Calculated results with some random noise added

Crystal  Space group  System  Method  Remark  Result
zinc(II) selenide  F-43m  indium hopping between interstitial positions, zinc-blende, +3 charge state  approximate r2SCAN  -  migration barrier (in all three dimensions) 1.75 eV
molybdenum disulphide  P6_3/mmc  germanium hopping between interstitial positions, bulk 2H, +2 charge state  approximate r2SCAN  r2SCAN's barrier changed by -0.16 eV from the smaller supercell to the larger, so it may not be converged in the cell's size  migration barrier (within the (0 0 1) plane) 1.47 eV
ordered In0.5Ga0.5As  P-4m2  beryllium hopping between interstitial positions, ordered zinc-blende, +2 charge state  approximate HSE06  -  migration barrier (within the (0 0 1) plane) 0.86 eV
yttrium trifluoride  Pnma  copper hopping between interstitial positions, orthorhombic, +1 charge state  approximate r2SCAN  -  migration barrier (along [0 1 0]) 0.34 eV
tungsten diselenide  P6_3/mmc  palladium hopping between interstitial positions, bulk 2H, neutral  approximate HSE06  -  migration barrier (within the (0 0 1) plane) 0.6 eV
SrTiO3  I4/mcm  B migration by the interstitial mechanism, tetragonal, charge +3  approximate r2SCAN  -  migration barrier (in all three dimensions) 1.18 eV
IGZO  P2/m  tungsten hopping between interstitial positions, ordered crystalline, +4 charge state  approximate r2SCAN  In r2SCAN a form with the displaced host atom further from the guest, or the host further rearranged, lies up to 0.8 eV below the lowest compact form  migration barrier (along [0 1 0]) 0.54 eV
titania  P4_2/mnm  boron hopping between interstitial positions, rutile, +3 charge state  approximate r2SCAN  -  migration barrier (along [0 0 1]) 0.39 eV